Within ML-r2SCAN+rVV10 with HSE06 band edges, P63/mmc MoS2(0001) on P-3m1 CaMg2N2(0001) is found to have an E_v(MoS₂) - E_v(CaMg₂N₂) of -0.7 eV.

Within ML-r2SCAN+rVV10 with HSE06 band edges, Fm-3m CaF2(110) on Fm-3m KI(110) is found to have an E_v(CaF₂) - E_v(KI) of -3.8 eV.

the Bi₂In₄S₉(001)/lutetium(III) telluride (0001) [R3̄m] heterointerface was studied in ML-r2SCAN+rVV10 with HSE06 band edges, where its E_v(Bi₂In₄S₉) - E_v(Lu₂Te₃) equals -0.5 eV.

Within ML-r2SCAN+rVV10 with HSE06 band edges, the zinc metastannate (112̄0)/copper gallium diselenide (110) heterointerface, coincidence cell 2 is found to have an E_v(ZnSnO₃) - E_v(CuGaSe₂) of -2.5 eV.

the thallium hexachloroplatinate (100)/BaAu₂P₄(001) heterointerface was studied in ML-r2SCAN+rVV10 with HSE06 band edges, where its E_v(Tl₂PtCl₆) - E_v(BaAu₂P₄) equals -1.9 eV.

Within ML-r2SCAN+rVV10 with HSE06 band edges, the neodymium oxybromide (001)/silica(100) [P4₁2₁2] heterointerface (remark: 4f levels left out) is found to have an E_v(NdOBr) - E_v(SiO₂) of 1.3 eV.

the copper tungsten sulfide (001)/cuprous oxide (110) heterointerface, coincidence cell 2 was studied in ML-r2SCAN+rVV10 with HSE06 band edges, where its E_v(Cu₂WS₄) - E_v(Cu₂O) equals -1.1 eV.

the zinc fluoride (101)/Ba₅Ta₄O₁₅(0001) heterointerface was studied in ML-r2SCAN+rVV10 with HSE06 band edges, where its E_v(ZnF₂) - E_v(Ba₅Ta₄O₁₅) equals -3.4 eV.

Within ML-r2SCAN+rVV10 with HSE06 band edges, the silicon disulfide (010)/Rb₂PtS₂(011) heterointerface is found to have an E_v(SiS₂) - E_v(Rb₂PtS₂) of -3.0 eV.

the zinc indium telluride (100)/Gd₃GaO₆(110) heterointerface was studied in ML-r2SCAN+rVV10 with HSE06 band edges (remark: 4f levels left out), where its E_v(ZnIn₂Te₄) - E_v(Gd₃GaO₆) equals 1.0 eV.

the rhombohedral lanthanum aluminate (101̄4)/t-ZrO₂(001) heterointerface was studied in ML-r2SCAN+rVV10 with HSE06 band edges, where its E_v(LaAlO₃) - E_v(ZrO₂) equals 0.4 eV.

Within ML-r2SCAN+rVV10 with HSE06 band edges, the lithium orthoniobate (110)/lanthanum zirconate (110) heterointerface is found to have an E_v(Li₃NbO₄) - E_v(La₂Zr₂O₇) of -0.2 eV.

Within ML-r2SCAN+rVV10 with HSE06 band edges, the phosphorus(010)/indium nitride (112̄0) heterointerface is found to have an E_v(P) - E_v(InN) of 1.4 eV.

Within ML-r2SCAN+rVV10 with HSE06 band edges, Pm-3m Ca3SnO(110) on Imma Zn2SnO4(001) [spinel (100)] is found to have an E_v(Ca₃SnO) - E_v(Zn₂SnO₄) of 3.4 eV.

Within ML-r2SCAN+rVV10 with HSE06 band edges, the calcium molybdate (001)/NdRhO₃(100) heterointerface (remark: 4f levels left out) is found to have an E_v(CaMoO₄) - E_v(NdRhO₃) of -2.4 eV.

the rubidium hydride (100)/platinum tetrafluoride (100) heterointerface was studied in ML-r2SCAN+rVV10 with HSE06 band edges, where its E_v(RbH) - E_v(PtF₄) equals 1.6 eV.